La2PdAu3 [Pmm2]; ML-r2SCAN; cohesive energy 4.57 eV/atom